Estimates, from a fitted model

Columns: ML-estimated transverse speed of sound [km s⁻¹]; ML-estimated atomic volume [Å³]; ML-estimated formation enthalpy [eV/atom]; ML-estimated Debye temperature [K]
tetragonal SnCu2Co [I4/mmm, #139], 2.35 13.51 -0.01 310
Eu0.97Sr0.03AgAs, 2.05 24.1 -0.9 220
KGeTe3, 1.31 35.0 -0.49 140
Ba0.92Ni4Sb7.3Sn4.7, 2.41 23.4 -0.30 260
MgGe, 2.82 20.3 -0.21 350
Cd2B, 2.03 15.95 0.08 260
LuCo0.05Ni0.95Sb, 2.58 19.94 -0.9 320
Al3FeBr12, 1.32 32.0 -1.2 130
Ga10Cu3, 2.39 16.62 -0.09 310
Rh0.3Ir0.7, 3.35 14.00 0.00 440